ScZn2Al (space group I4cm), (100) surface by ML-r²SCAN -> surface energy 1.37 J/m²
Hg4In5Te(20-5) (space group C2/m, monoclinic) by ML-r2SCAN+rVV10 -> surface energy 0.48 J/m²
Zr3NbZn2C2 (space group P3m1), (10-11) surface by ML-r2SCAN+rVV10 -> surface energy 2.05 J/m²
B9Li4S9(100) (space group P-1, triclinic) by ML-r²SCAN -> surface energy 0.19 J/m²
Cs2SrCl4 (space group I4/mmm), (001) surface by ML-r²SCAN -> surface energy 0.11 J/m²
Au4Sc2ZnZr(0001) (space group P-3m1, trigonal) by ML-r²SCAN -> surface energy 1.34 J/m²
In3S5(110) (space group Cmmm, orthorhombic) by ML-r²SCAN -> surface energy 0.19 J/m²
Ga3Sc3Zn(113) (space group C2/m, monoclinic) by ML-GGA-PBEsol -> surface energy 1.41 J/m²
As4Ga2SiZn(001) (space group I-42m, tetragonal) by ML-r²SCAN -> surface energy 0.89 J/m²
Ir2GaAl (space group P4/mmm), (103) surface by ML-GGA-PBEsol -> surface energy 1.78 J/m²
BaH4Zn(001) (space group Pnma, orthorhombic) by ML-r²SCAN -> surface energy 0.37 J/m²
InSbTe(100) (space group Pbam, orthorhombic) by ML-r2SCAN+rVV10 -> surface energy 0.23 J/m²
Sr2Se3 (space group C2/c), (31-1) surface by ML-r2SCAN+rVV10 -> surface energy 0.48 J/m²
Rh4Sn3Pd (space group P-6m2), (10-11) surface by ML-r²SCAN -> surface energy 1.56 J/m²
AuBr4Cs(10-1) (space group C2/c, monoclinic) by ML-r2SCAN+rVV10 -> surface energy 0.17 J/m²
BaGe2OS12Sr4Zr2(101) (space group P212121, orthorhombic) by ML-r²SCAN -> surface energy 0.55 J/m²
Pa3Sn(310) (space group Pm-3n, cubic) by ML-r2SCAN+rVV10 -> surface energy 1.77 J/m²
HfO16Si7(111) (space group Pmmm, orthorhombic) by ML-r²SCAN -> surface energy 1.32 J/m²
GaMo2Ti(101) (space group Cmcm, orthorhombic) by ML-r²SCAN -> surface energy 2.30 J/m²
Au3Hf8Ni(001) (space group P4/mmm, tetragonal) by ML-r²SCAN -> surface energy 1.60 J/m²
Hf4N8NbSc3(100) (space group P4/mmm, tetragonal) by ML-r²SCAN -> surface energy 1.60 J/m²
AlBa3GeLaO8(010) (space group Pc, monoclinic) by ML-r²SCAN -> surface energy 0.90 J/m²
SrPd2Bi2 (space group P21/m), (100) surface by ML-r2SCAN+rVV10 -> surface energy 0.80 J/m²
Pd6AgSb (space group P4/mmm), (001) surface by ML-r²SCAN -> surface energy 1.35 J/m²